Approximate values from a learned model for real and hypothetical materials:

* MgSn4Se5 (R-3m): ML-r²SCAN+rVV10 E$_f$ -0.62 eV/atom